# A fitted model's guesses for known or invented materials

* ZrSn3O8 in Cmmm: ML-r²SCAN predicted direct-gap volume deformation potential a_V -9.35 eV
* CdZr2O5 in Cmcm: ML-r²SCAN predicted direct-gap volume deformation potential a_V -3.18 eV
* orthorhombic B2MgS4 in Cccm, #66: ML-r²SCAN predicted direct-gap volume deformation potential a_V 1.80 eV
* NbO(AsO4) in Pnma: ML-r²SCAN predicted direct-gap volume deformation potential a_V -3.16 eV
* monoclinic calcium phosphide (Ca3P2) in C2/m, #12: ML-r²SCAN predicted direct-gap volume deformation potential a_V 0.86 eV
* tetragonal magnesium molybdenum oxide (Mg2MoO4) in P4122, #91: ML-r2SCAN+U predicted direct-gap volume deformation potential a_V 0.61 eV
* monoclinic rubidium scandium protactinium sulfide (Rb2Sc2PaS6) in C2/m, #12: ML-r2SCAN+rVV10 predicted direct-gap volume deformation potential a_V 1.60 eV
* Cu3Si2O7 in Imma: ML-r²SCAN predicted direct-gap volume deformation potential a_V 0.13 eV
* orthorhombic Lu2O10V5 in P21212, #18: ML-r2SCAN+U predicted direct-gap volume deformation potential a_V 0.87 eV
* rhombohedral BrCa2CuO2 in R-3m, #166: ML-r²SCAN predicted direct-gap volume deformation potential a_V -0.18 eV
* Cu3Zn(OH)6F2 in R-3m: ML-r²SCAN predicted direct-gap volume deformation potential a_V 0.62 eV
* triclinic zirconium tin ruthenium oxide (Zr3Sn2Ru3O16) in P-1, #2: ML-r2SCAN+U predicted direct-gap volume deformation potential a_V 0.06 eV
* orthorhombic Ca2NO3Ta in Cmcm, #63: ML-r²SCAN predicted direct-gap volume deformation potential a_V 0.34 eV
* trigonal yttrium copper chromium oxide (YCu2CrO4) in P-3m1, #164: ML-r²SCAN predicted direct-gap volume deformation potential a_V -2.50 eV
* CaCN2 in R-3m: ML-r²SCAN predicted direct-gap volume deformation potential a_V -2.28 eV
* monoclinic palladium lead sulfide (PdPbS3) in C2/m, #12: ML-r2SCAN+rVV10 predicted direct-gap volume deformation potential a_V 2.36 eV
* monoclinic AcCoO5P in P21/c, #14: ML-r2SCAN+U predicted direct-gap volume deformation potential a_V 0.60 eV
* tetragonal cesium palladium fluoride (Cs3PdF5) in P4/mbm, #127: ML-r²SCAN predicted direct-gap volume deformation potential a_V -0.30 eV
* trigonal Ba4InNbO16Sn3Ti in P-3, #147: ML-r²SCAN predicted direct-gap volume deformation potential a_V -6.62 eV
* rhombohedral ordered Sr0.5Ca0.5CdO2 in R-3m, #166: ML-r²SCAN predicted direct-gap volume deformation potential a_V -4.34 eV
* rhombohedral lanthanum iron cobalt antimonide (LaFe3CoSb12) in R-3, #148: ML-r²SCAN predicted direct-gap volume deformation potential a_V -0.68 eV
* rhombohedral As4PbS7 in R-3m, #166: ML-r2SCAN+rVV10 predicted direct-gap volume deformation potential a_V 1.83 eV
* LaBiMg6O9 in P1: ML-r²SCAN predicted direct-gap volume deformation potential a_V 0.39 eV
* triclinic Nb4H24C19O12F4 in P-1, #2: ML-r2SCAN+rVV10 predicted direct-gap volume deformation potential a_V 0.99 eV
* cubic scandium gold antimonide (Sc3Au3Sb4) in I-43d, #220: ML-r²SCAN predicted direct-gap volume deformation potential a_V -0.95 eV
* monoclinic Au2CaO16Se4 in C2/m, #12: ML-r²SCAN predicted direct-gap volume deformation potential a_V -0.35 eV
* monoclinic NaO6Si2Sm in C2/c, #15: ML-r2SCAN+U (remark: 4f levels left out) predicted direct-gap volume deformation potential a_V -4.78 eV
* tetragonal AgCaFS in P4/nmm, #129: ML-r²SCAN predicted direct-gap volume deformation potential a_V -2.61 eV
* monoclinic BrCl4Gd3Se8Si3 in P21, #4: ML-r²SCAN predicted direct-gap volume deformation potential a_V -1.26 eV
* orthorhombic BF4Na in Pnma, #62: ML-r²SCAN predicted direct-gap volume deformation potential a_V -5.24 eV
* monoclinic cobalt gallium oxide (CoGa5O8) in C2, #5: ML-r²SCAN predicted direct-gap volume deformation potential a_V -5.08 eV